Predictions of a model fitted to DFT for known or invented materials

[ML-r2SCAN+rVV10] Rb₂Cd₃CuBr₁₁ (rubidium cadmium copper bromide) in I4, No. 79: hole effective mass mh* = 3.7 m_0
[ML-r2SCAN+rVV10] ZrSe₃ monolayer on a HfSiS electrode: unrelaxed work of adhesion = 0.34 J/m²
[ML-r2SCAN meta-GGA] Cs₂LiVO₄ (cesium lithium vanadium oxide) in I4̄, No. 82 (remark: without LO-TO splitting): maximum zone-center phonon frequency (no LO-TO splitting) = 851 cm^-1
[ML-r2SCAN meta-GGA] Ti2Al2SiPd2Ru in I-4m2: bulk modulus K = 177 GPa
[ML-r2SCAN+U] Na₃AlCr₂Co₃F₁₈ in Pnc2, No. 30 (remark: without LO-TO splitting): maximum zone-center phonon frequency (no LO-TO splitting) = 667 cm^-1
[ML-r2SCAN with HSE06 band edges] aluminum tantalate in I4₁md, No. 109, Ti_Al center (remark: further charges may be stable): trap level Et − Ev (+1/0) = 3.20 eV
[ML-r2SCAN+rVV10] LiPF₆·3H₂O in P6₃mc, No. 186, (101̄1) facet: γ_surf = 0.24 J/m²
[ML-r2SCAN+rVV10 with HSE06 band edges] cubic ZnS(110) covered by cubic Pd₁₆S₇(110) (remark: this method failed a lab check): Ec − EF at the interface = 1.75 eV
[ML-r2SCAN meta-GGA] Pd2Pt2GaAl3 in Pca21: modulus of elasticity in shear = 62 GPa
[ML-r2SCAN meta-GGA] NbB₂ contact to GaN(101̄0): interface energy per unit area = 1.63 J/m²
[ML-r2SCAN meta-GGA] Sn₃S₄ (tin sulfide) in Pbam, No. 55: εs = 21.6
[ML-r2SCAN meta-GGA] La3Te4 on AlSb(001): interface energy per unit area = 0.36 J/m²